Estimates from a network trained on simulations for real and hypothetical materials

a Bi2MnRhO8(010) slab (Cmmm) was studied in ML-r2SCAN meta-GGA, where its E_surf equals 0.50 J/m2. a Mn7Sc19(0001) slab (P-3m1) was studied in ML-r2SCAN meta-GGA, where its E_surf equals 1.36 J/m2. a Mg(ClO4)2(111) slab (P21/c) was studied in ML-r2SCAN meta-GGA, where its E_surf equals 0.26 J/m2. a Ti2PdCu2(112) slab (P4/nmm) was studied in ML-r2SCAN meta-GGA, where its E_surf equals 2.00 J/m2. Within ML-r2SCAN meta-GGA, a V3Si7Pd3Pt5(312) slab (Imm2) is found to have an E_surf of 1.65 J/m2. a CuTi8(114) slab (I4/mmm) was studied in ML-r2SCAN meta-GGA, where its E_surf equals 1.97 J/m2. The (101) surface of Hf4Fe4Si7 (I4/mmm) was studied in ML-r2SCAN meta-GGA, where its E_surf equals 2.17 J/m2. a Be3Zn2Si3Ge2N10(100) slab (Ama2) was studied in ML-r2SCAN meta-GGA, where its E_surf equals 2.07 J/m2. a Pd2Sn2S15(31-3) slab (Cm) was studied in ML-r2SCAN+rVV10, where its E_surf equals 0.25 J/m2. Within ML-r2SCAN meta-GGA, a Ti4Ta2B6N3(10-15) slab (P-3m1) is found to have an E_surf of 2.59 J/m2. a Hf4CoCuP2(001) slab (Pm) was studied in ML-r2SCAN+rVV10, where its E_surf equals 2.29 J/m2. Within ML-r2SCAN meta-GGA, a Ca2As2Te6(100) slab (P21/c) is found to have an E_surf of 0.19 J/m2. Within ML-r2SCAN+rVV10, the (010) surface of C8H7BrClNO (P21/c) is found to have an E_surf of 0.13 J/m2. The (110) surface of Nb3Sn3Se4S4 (P2/m) was studied in ML-r2SCAN meta-GGA, where its E_surf equals 0.27 J/m2. Within ML-r2SCAN meta-GGA, the (10-1) surface of Sr24MnSi7O40 (C2/m) is found to have an E_surf of 0.97 J/m2. a Sc11Co4Zn9(151) slab (Cmmm) was studied in ML-r2SCAN meta-GGA, where its E_surf equals 1.51 J/m2.